Q: What does ML-r2SCAN+rVV10 give for R-3c Ga2O3(01-12) with a P-1 Mg2V2O7(001) overlayer?
A: The interface dipole is -0.17 eV.

Task: estimate the ML-r2SCAN meta-GGA result for Al3Ca6Zn (P21/m).
Answer: density of states at the Fermi energy including spin-orbit interaction 0.440 per eV per atom